Formula & Symmetry & Case & Theory & Remark & Result \\
\hline
SrCa2PN & Imma & - & ML-r2SCAN+rVV10 & without LO-TO splitting & top zone-centre optical mode 459 1/cm \\
Imma Zn2SnO4(001) [spinel (100)] on Pbcn MgNb2O6(100) & - & - & ML-r2SCAN+rVV10 with HSE06 band edges & - & VBO (Zn$_{2}$SnO$_{4}$ − MgNb$_{2}$O$_{6}$) 1.27 eV \\
NaSrNi4H10 & Cm & - & ML-r²SCAN & - & compression modulus 76 GPa \\
amorphous Al48Y36Ga16 oxide & - & - & ML-r²SCAN & a learned potential made the glass & estimated E$_{g}$ (with band tails) 4.03 eV \\
Lu$_{3}$Si$_{5}$/GaN(0001) interface & - & - & ML-r²SCAN & - & interface energy -0.12 J/m2 \\
R-3m Ba2NF(10-14) on Fm-3m HfO2(111) & - & - & ML-r2SCAN+rVV10 with HSE06 band edges & - & VBO (Ba$_{2}$NF − HfO$_{2}$) 3.70 eV \\
Ru dissolved in Ni at 450 K & - & - & ML-r²SCAN & - & ΔG$_{seg}$ (bulk → GB) -0.23 eV \\
orthorhombic Ni$_{2}$BiAlTe$_{2}$Se$_{3}$ & Pnma, #62 & - & ML-r²SCAN & - & formation energy per atom -0.45 eV/atom \\
Ca$_{2}$ZnN$_{2}$(001) [I4/mmm] covered by ZrS$_{2}$(0001) [P$\bar{3}$m1] & - & - & ML-r2SCAN+rVV10 & this method failed a lab check & work of separation (WoS) 0.82 J/m2 \\
Cu$_{3}$Au(111) in contact with NaCl(001) & - & - & ML-r2SCAN+rVV10 with HSE06 band edges & - & Schottky barrier Φ$_{n}$ 3.18 eV \\
BaTiF$_{6}$(11$\bar{2}$0) [R$\bar{3}$m]/Sb$_{2}$Se$_{3}$(100) [Pnma] stack, lattice match 2 & - & - & ML-r2SCAN+rVV10 with HSE06 band edges & - & VBO (BaTiF$_{6}$ − Sb$_{2}$Se$_{3}$) -5.09 eV \\
Nb3Au2 on AlGaN2(0001) & - & - & ML-r2SCAN with HSE06 band edges & this method failed a lab check & Schottky barrier Φ$_{n}$ 1.21 eV \\
SrSiGa3 & Cmcm & Ga and Si on each other's sites, charge: 0 & ML-r²SCAN & - & formation energy of a close antisite pair 0.20 eV \\
amorphous Hf29La29Ti27Si15 oxide & - & - & ML-r2SCAN+rVV10 & a learned potential made the glass & energy of formation ΔE$_{f}$ -3.55 eV/atom \\
FrRb2Ga9 & I-4m2 & - & ML-r²SCAN & - & hole effective mass m$_{p}$* 0.226 m_0 \\
orthorhombic BaSrCa$_{4}$Te$_{6}$ & Immm, #71 & - & ML-r2SCAN+rVV10 & - & formation energy per atom -1.95 eV/atom \\